Estimated by a model fitted to DFT

HfZrO4 (space group Pc), Ag in place of one Zr atom paired with Ta at a Zr site, an ordered alloy by ML-predicted HSE06 → neutral binding energy 4.2 eV